According to ML-HSE06 hybrid DFT, the Se_i defect in KMnBe2Se3S (P-1) (remark: further charges may be stable) has a trap level Et − Ev (+1/0) of 0.34 eV.
At the ML-HSE06 hybrid DFT level, CsRbCo2Cl6 (C2/c) shows an ε∞ of 2.61.
According to ML-r2SCAN with HSE06's shift, amorphous Hf68Al32 oxynitride with 74% N (remark: a learned potential made the glass; this method failed a lab check) has an estimated optical band gap Eg from the Tauc plot of 3.14 eV.
According to ML-HSE06 on a learned potential's paths, Ga migration by the interstitial mechanism in Ga2Se3 (Cmc21) (charge: 2, path: the easiest) has a diffusion barrier of 0.75 eV.
According to ML-r2SCAN meta-GGA, Mg3Sc6Zn2In6Ge4 (Pm) has a bulk modulus B0 of 70 GPa.
According to ML-RPBE, a (31-1)-oriented Ti4NbIr surface (C2/m) has an energy of chlorine adsorption with the revised Perdew–Burke–Ernzerhof (RPBE) functional of -2.47 eV.
At the ML-r2SCAN meta-GGA level, a single Sr ↔ Au site swap in SrAuGe (Pmmm) (charge: 0) shows a ΔE for site exchange of a nearby atom pair of 3.15 eV.
At the ML-r2SCAN meta-GGA level, MgZn4O5 (Cmc21) (remark: without LO-TO splitting) shows an ω_max(Γ) of 575 cm-1.
According to ML-HSE06 + SOC, a Si0.5625Ge0.40625Sn0.03125/silicon heterostructure grown on Ge(001) (remark: this method failed a lab check) has a barrier height for electrons going from Si0.5625Ge0.40625Sn0.03125 to Si of -0.42 eV.
According to ML-r2SCAN meta-GGA, a (001)-oriented SrNi2As4 surface (Fddd) has a WF of 3.20 eV.
At the ML model of the study of a defect (r2SCAN, against HSE06's band edges) level, the Mg_Tl defect in TlHF2 (P4/mbm) (remark: further charges may be stable) shows a defect formation energy (DFE) with EF at the center of the band gap, under defect-favoring growth conditions of 1.56 eV.
At the ML model of the study of adsorption in HSE06+D4 (starting from r2SCAN's structures) level, a (001)-oriented CuIn3P2S2 surface (P-4m2) shows a CO adsorption energy (HSE06+D4) of -0.48 eV.
According to ML-r2SCAN+rVV10, a film of thallium(0001) on lanthanum scandate (001) (remark: this method failed a lab check) has a work of separation of 0.58 J/m².
At the ML-HSE06 hybrid DFT level, HgCdTi2O6 (R3) shows a ΔHf of -2.14 eV atom⁻¹.
At the ML-r2SCAN+rVV10 level, Cs3Li2MgPSeS (P21/m) shows a hole mass of 1.69 m_e.
According to ML-r2SCAN meta-GGA, Sc4Pt15Zn (R-3m) has a bulk modulus B0 of 220 GPa.
According to ML-r2SCAN+rVV10, Cs8K16S6Br6O3 (P-1) has a hole mass of 11.1 m_e.
According to ML-r2SCAN meta-GGA, the (100) surface of Na2CuAs (Cmcm) has a r2SCAN-calculated chlorine adsorption energy ΔE_Cl of -1.38 eV.
According to ML-r2SCAN meta-GGA, amorphous Ge–Sb–Te–S (9 at.% Ge, 13 at.% Sb, 47 at.% Te and 31 at.% S) (remark: a learned potential made the glass) has a static dielectric constant of 23.9.
At the ML-r2SCAN+rVV10 level, amorphous Ge18Sb9Se66Te7 (remark: a learned potential made the glass) shows a mass density of 4.52 g/cm^3.
According to an ML model of a learned potential, amorphous Al74Si26 oxynitride with 36% N has a mass density of 2.92 g/cm^3.
At the ML-r2SCAN+rVV10 with HSE06 band edges level, tetragonal indium(101)/KTmS2(0001) (R-3m) (remark: this method failed a lab check; 4f levels left out) shows a Schottky barrier Φn of 2.83 eV.
According to ML-r2SCAN+rVV10, amorphous aluminum phosphorus zinc oxide (P/(Al+P+Zn) = 0.19, Zn/(Al+P+Zn) = 0.18) (remark: a learned potential made the glass) has a mass density of 3.27 g/cm^3.
According to ML-r2SCAN meta-GGA, NaBeAs (P4/nmm) has a CBM effective mass of 0.46 m_e.